Surrogate-model predictions

Pa-3 MgSe2(110) on Imma Zn2SnO4(100) [spinel (110)]
functional: ML-predicted r2SCAN+rVV10
ideal work of separation (W_sep): 1.43 J/m^2

orthorhombic NiSb2 (110)/hexagonal WC (10-10) interface
functional: ML-predicted r2SCAN+rVV10
ideal work of separation (W_sep): 2.66 J/m^2

cubic ZrB12 (110)/tetragonal CuGaS2 (110) interface
functional: ML-predicted r2SCAN+rVV10
remark: this method failed a lab check: work of separation
ideal work of separation (W_sep): 2.01 J/m^2

tetragonal Ta2Si (101)/hexagonal MoP (10-11) interface
functional: ML-predicted r2SCAN+rVV10
ideal work of separation (W_sep): 4.18 J/m^2

hexagonal NbAu2 (11-20)/cubic HfRu (110) interface
functional: ML-predicted r2SCAN+rVV10
ideal work of separation (W_sep): 4.44 J/m^2

hexagonal Hf (10-11)/rhombohedral SbI3 (0001) interface
functional: ML-predicted r2SCAN+rVV10
remark: this method failed a lab check: work of separation
ideal work of separation (W_sep): 1.73 J/m^2

trigonal La2O3 (0001)/orthorhombic InI (010) interface
functional: ML-predicted r2SCAN+rVV10
ideal work of separation (W_sep): 0.44 J/m^2

tetragonal TaNi2 (110)/cubic HfRu (110) interface
functional: ML-predicted r2SCAN+rVV10
ideal work of separation (W_sep): 4.68 J/m^2

tetragonal CuAl2 (101)/tetragonal Ca4Sb2O (001) interface
functional: ML-predicted r2SCAN+rVV10
remark: this method failed a lab check: work of separation
ideal work of separation (W_sep): 0.97 J/m^2

orthorhombic Sb2S3 (101)/orthorhombic SiS2 (010) interface
functional: ML-predicted r2SCAN+rVV10
ideal work of separation (W_sep): 0.15 J/m^2

TiSi2 (010) (Fddd)/cubic CuI (110) interface
functional: ML-predicted r2SCAN+rVV10
remark: this method failed a lab check: work of separation
ideal work of separation (W_sep): 1.12 J/m^2

Pm-3m YAg(111) on Fm-3m Mg2Si(110)
functional: ML-predicted r2SCAN+rVV10
remark: this method failed a lab check: work of separation
ideal work of separation (W_sep): 1.92 J/m^2

monoclinic Ir4Si5 (10-1)/tetragonal NbGa3 (101) interface
functional: ML-predicted r2SCAN+rVV10
ideal work of separation (W_sep): 3.08 J/m^2

Fm-3m LaBi(100) on I4/m Nb4N5(100)
functional: ML-predicted r2SCAN+rVV10
ideal work of separation (W_sep): 1.13 J/m^2

cubic RbGeI3 (100)/hexagonal YCuO2 (11-22) interface
functional: ML-predicted r2SCAN+rVV10
ideal work of separation (W_sep): 0.87 J/m^2

orthorhombic Ca2Al2O5 (010)/cubic K3OI (110) interface
functional: ML-predicted r2SCAN+rVV10
ideal work of separation (W_sep): 0.87 J/m^2

cubic NaCl (100)/monoclinic Sb2AsS2 (20-1) interface
functional: ML-predicted r2SCAN+rVV10
ideal work of separation (W_sep): 0.27 J/m^2

cubic MgAu (110)/tetragonal Ti4O5 (001) interface
functional: ML-predicted r2SCAN+rVV10
ideal work of separation (W_sep): 1.41 J/m^2

cubic HfB12 (100)/cubic MgSe (100) interface
functional: ML-predicted r2SCAN+rVV10
remark: this method failed a lab check: work of separation
ideal work of separation (W_sep): 0.96 J/m^2

tetragonal TaP (101)/cubic MgSe (100) interface
functional: ML-predicted r2SCAN+rVV10
remark: this method failed a lab check: work of separation
ideal work of separation (W_sep): 0.81 J/m^2

orthorhombic YSi (111)/monoclinic MgV2O6 (001) interface
functional: ML-predicted r2SCAN+rVV10
remark: this method failed a lab check: work of separation
ideal work of separation (W_sep): 1.67 J/m^2

P63/mmc Co(0001) on Im-3m K(110)
functional: ML-predicted r2SCAN+rVV10
ideal work of separation (W_sep): 1.07 J/m^2

tetragonal TaO2 (110)/cubic CaF2 (110) interface
functional: ML-predicted r2SCAN+rVV10
remark: this method failed a lab check: work of separation
ideal work of separation (W_sep): 1.31 J/m^2

cubic ScSb (100)/hexagonal Zr2InN (0001) interface
functional: ML-predicted r2SCAN+rVV10
ideal work of separation (W_sep): 2.8 J/m^2